Estimates, from a fitted model

# ML-estimated index of refraction; ML-estimated thermal conductivity [W m⁻¹ K⁻¹]; ML-estimated static dielectric constant; ML-estimated formation enthalpy [eV/atom]
Rb6HfTe5 = 2.1 0.60 7.3 -1.2
Li2SnH10S8 = 1.9 1.6 6.2 -0.45
K3GdBiF9 = 1.5 1.0 9 -3.2
CdSe0.5Te0.5 = 2.6 3.4 10 -0.60
Rb3Mo2P3H6O18 = 1.6 1.4 6.7 -2.0
TbTeF = 2.7 2.6 16 -2.8
Mn3WTe3Se2 = 3.6 1.9 16 -0.47
MnAs2O4 = 1.9 2.6 8 -1.6